| crystal | method | interfacial energy [J/m2] |
|---|---|---|
| CdZnTe2 (110)/PdSi interface | ML-r2SCAN | 0.7 |
| CoZn13 on GaAs(001) | ML-r2SCAN | 0.8 |